Estimated by a model fitted to DFT

a tantalum diboride (10-12)/nickel antimonide (10-11) junction was studied in ML-estimated r2SCAN+rVV10, where its ideal work of separation (W_sep) equals 3.8 J m⁻².